Machine-learning estimates, not calculations

Pbcn Mo₂C(010) on P4/ncc Sr₃SiO₅(110)
functional: ML-predicted r2SCAN+rVV10
remark: this method failed a lab check: work of separation
ideal work of separation (W_sep): 1.75 J/m²